Surrogate-model predictions (not first-principles results)

We ran ML-r2SCAN on Ca₂Pd₃Ga₂ (space group C2/m) and found that its reflectance at 633 nm is 60 %.
When Hf₂Sc₃Se₁₀S₅ (space group P4/mmm) is calculated with ML-r2SCAN, the reflectance at 633 nm is 43 %.
When AlSn₆ (space group P4/nbm) is calculated with ML-r2SCAN, the reflectance at 633 nm is 81 %.
We ran ML-r2SCAN on Al₄AuGe (space group Pm) and found that its reflectance at 633 nm is 55 %.
We ran ML-r2SCAN on Zr₃RhAg₂Zn₃ (space group P6̄2m) and found that its reflectance at 633 nm is 54 %.
We ran ML-r2SCAN on La₅Y₄Se₄S₅ (space group I4/mmm) and found that its reflectance at 633 nm is 50 %.
When PtSb₂ (space group Pnnm) is calculated with ML-r2SCAN, the reflectance at 633 nm is 54 %.
When Sc₄FPd₈ (space group Pmm2) is calculated with ML-r2SCAN, the reflectance at 633 nm is 48 %.
We ran ML-r2SCAN on Mg2Mn3Zn7Ga8 (space group R3m) and found that its reflectance at 633 nm is 65 %.
We ran ML-r2SCAN on Cu₃Pd₃Se₈ (space group P4/mbm) and found that its reflectance at 633 nm is 54 %.
When Sc₄PdPtCu₂ (space group R3̄m) is calculated with ML-r2SCAN, the reflectance at 633 nm is 55 %.
We ran ML-r2SCAN on Pt₆Cu₈As (space group R3̄) and found that its reflectance at 633 nm is 62 %.